Rb<sub>3</sub>Bi<sub>2</sub>ScSe<sub>6</sub> (space group P-42<sub>1</sub>m, No. 113) was studied in ML-r2SCAN+rVV10 shifted to the HSE06 gap, where its photovoltaic efficiency limit of a 0.5 μm film from direct optical transitions equals 12 %.
LaAlNpO6 (space group P312) was studied in ML-r2SCAN shifted to the HSE06 gap, where its photovoltaic efficiency limit of a 0.5 μm film from direct optical transitions equals 0 %.